Surrogate-model predictions

Formula; Method; Remark; Work of separation (WoS) [J/m^2]
α2-Ti3Al(10-10) on perovskite YScO3(110); ML-predicted r2SCAN+rVV10; this method failed a lab check: work of separation; 2.5